Values estimated by a neural network for real and hypothetical materials (not calculations).

[ML-r²SCAN+rVV10] P-3m1 MgCl2(0001) on Fm-3m Co(111) (remark: this method failed a lab check): work of separation W_sep = 0.36 J/m^2
[ML-r²SCAN+rVV10] Pm-3m LaPb3 (111) on Pbam Bi2Al4O9 (100), coincidence cell 2 (remark: this method failed a lab check): work of separation W_sep = 1.07 J/m^2
[ML-r²SCAN+rVV10] Fm-3m NbN (100) on Pm-3m LaPd3 (110) (remark: this method failed a lab check): work of separation W_sep = 2.31 J/m^2
[ML-r²SCAN+rVV10] Fd-3m MgIn2S4 (100) on Fm-3m Cu (100), coincidence cell 4 (remark: this method failed a lab check): work of separation W_sep = 1.61 J/m^2